Calculated results with some random noise added

baddeleyite-type HfO2, silicon replacing a hafnium atom paired with a Ta_Hf substitution by approximate HSE06 (remark: some electrons of Si_Hf–Ta_Hf(-2) may be the host's own; some electrons of Si_Hf–Ta_Hf(-3) may be the host's own) → thermodynamic -2/-3 level above the valence band 5.12 eV
zircon, ZrSiO4, La_Zr-N_O pair by approximate HSE06 → +1/0 thermodynamic level (from VBM) 1.26 eV
hafnon (HfSiO4), La on Hf's site next to interstitial H by approximate HSE06 → position of the +2/+1 level above the VBM 0.33 eV
β-Ga2O3, Zn_Ga-Zn_Ga pair by approximate HSE06 → location of ε(-1/-2) above the valence band edge 1.82 eV
wurtzite AlN, beryllium at an aluminum site paired with calcium on the aluminum site by approximate HSE06 (remark: the host may rearrange around Be_Al–Ca_Al(+2); the host may rearrange around Be_Al–Ca_Al(+1)) → transition level above valence band (+2/+1) 0.41 eV
HfZrO4 in Pc, Sc substituting for Hf next to an extra, interstitial H atom, an ordered alloy by approximate HSE06 → ε(+1/0) above the valence band maximum 0.72 eV
diamond cubic Si, N in place of one Si atom beside B on the Si site by approximate HSE06 → position of the 0/-1 level above the VBM 1.33 eV
zinc-blende GaAs, Sn replacing a Ga atom beside a Cu_Ga substitution by approximate HSE06 (remark: at or just beyond a band edge in HSE06) → transition level for +1/0 relative to the VBM 0.38 eV
4H-SiC, substitutional N on the C sublattice paired with a vacant C site by approximate HSE06 → transition level for +2/+1 relative to the VBM 1.73 eV
rhombohedral LaAlO3, vacancy on the O sublattice next to substitutional Si on the Al site by approximate HSE06 → energy of the +2/+1 transition above the valence band top 3.99 eV
α-Al2O3, C_Al-F_O complex by approximate HSE06 (remark: C_Al–F_O can rearrange into a lower defect) → ε(+2/+1) above the valence band maximum 4.79 eV
bixbyite Y2O3, one Si atom in place of a host Y atom adjacent to Si on the Y sublattice by approximate HSE06 (remark: the host may rearrange around Si_Y–Si_Y(0); the host may rearrange around Si_Y–Si_Y(-2)) → 0/-2 charge-state transition energy above the VBM 4.66 eV
Si2N2O in Cmc21, nearest-neighbor pair of interstitial H and P in place of one Si atom by approximate HSE06 (remark: some electrons of P_Si–H_i(-4) may be the host's own; P_Si–H_i(-4) may not be converged; the host may rearrange around P_Si–H_i(-4)) → transition level above valence band (-2/-4) 5.7 eV
cubic BN, complex of a B vacancy and a missing N atom by approximate HSE06 → position of the 0/-1 level above the VBM 2.26 eV
zinc-blende InP, N_P substitution next to a missing In atom by approximate HSE06 (remark: the host may rearrange around N_P–v_In(+5); N_P–v_In(+3) can rearrange into a lower defect; the host may rearrange around N_P–v_In(+3); N_P–v_In can rearrange into a lower defect; at or just beyond a band edge in HSE06) → transition level above valence band (+5/+3) 0.4 eV
hexagonal La2O3, complex of nitrogen at an oxygen site and zirconium in place of one lanthanum atom by approximate HSE06 (remark: the host may rearrange around N_O–Zr_La(+6); N_O–Zr_La(+6) may not be converged; the host may rearrange around N_O–Zr_La(+5); N_O–Zr_La(+5) may not be converged) → +6/+5 thermodynamic level (from VBM) 1.52 eV
α-quartz SiO2, S on O's site next to a vacancy of Si by approximate HSE06 → transition level above valence band (0/-2) 5.56 eV
bulk 2H-WSe2, nearest-neighbor pair of a vacant W site and a Mo atom occupying a W site by approximate HSE06 → ε(-1/-2) − E_V 0.69 eV
monoclinic ZrO2 in P21/c, substitutional lanthanum on the zirconium sublattice by approximate HSE06 → ε(0/-1) referenced to the valence band edge 0.93 eV
MgO in Fm-3m, Sc on Mg's site next to a vacancy of Mg by approximate HSE06 → thermodynamic +2/+1 level above the valence band 0.07 eV